These calculated values have been blurred a little, so none is exact.

Here the pairing energy for (Va_O–Va_O)× formed from Va_O× + Va_O× (positive means attraction) for a vacancy of O next to a vacancy of O in α-quartz SiO2 (P3221) is given by approximate r2SCAN as 0.2 eV.
Approximate r2SCAN | a complex of a monovacancy and B at a substitutional site in cubic diamond (C) (remark: B_C–v_C(-3) may not be converged) | pairing energy for (B_C–Va_C)′′′ formed from B_C′ + Va_C′′ (positive means attraction) | -1.46 eV
Approximate HSE06 | S on C's site next to Si on C's site in C (Fd-3m) | pairing energy for (S_C–Si_C)•• formed from S_C•• + Si_C× (positive means attraction) | -0.82 eV
For the pairing energy for (Si_As–Hᵢ)× formed from Si_As′ + Hᵢ• (positive means attraction) of a complex of the H interstitial and a Si atom occupying an As lattice site in zinc-blende BAs, approximate r2SCAN yields about 1.92 eV.
Density functional theory with approximate HSE06 puts the pairing energy for Fermi energy at mid-gap (positive means attraction) for Si on Ga's site next to a vacancy of Zn in InGaZnO4 (P2/m, an ordered alloy) at about 1.09 eV.
Q: What is the approximate HSE06 pairing energy for (Si_Hf–Zr_Hf)• formed from Si_Hf• + Zr_Hf× (positive means attraction) for a complex of a Zr atom occupying a Hf lattice site and a Si atom occupying a Hf lattice site in HfO₂ (Pca2₁)? A: about 0.00 eV.
For reference, the approximate r2SCAN pairing energy for (La_Hf–La_Zr)•• formed from La_Hf• + La_Zr• (positive means attraction) for a complex of a La atom occupying a Zr lattice site and a La atom occupying a Hf lattice site in ordered Hf₀.₅Zr₀.₅O₂ (Pc, ordered arrangement of the alloy atoms) (remark: the host may rearrange around La_Hf–La_Zr(+2); the host may rearrange around La_Hf(+1); the host may rearrange around La_Zr(+1)) is about 0.82 eV.
Based on approximate r2SCAN, the pairing energy for (Si_B–Va_B)• formed from Si_B• + Va_B× (positive means attraction) for Si on B's site next to a vacancy of B in h-BN (P63/mmc) (remark: Si_B–v_B(+1) has rearranged away from the named sites; v_B can rearrange into a lower defect) is estimated at about 2.31 eV.
Q: What is the approximate r2SCAN pairing energy for (Cl_O–Sc_Zr)•• formed from Cl_O••• + Sc_Zr′ (positive means attraction) for Cl on O's site next to Sc on Zr's site in monoclinic ZrO2 (P21/c) (remark: the host may rearrange around Cl_O(+3))? A: about 1.22 eV.
We report the approximate r2SCAN pairing energy for (Y_Al–Zn_Al)′ formed from Y_Al× + Zn_Al′ (positive means attraction) for Y on Al's site next to Zn on Al's site in alpha-Al2O3 (R-3c) as about 0.31 eV.
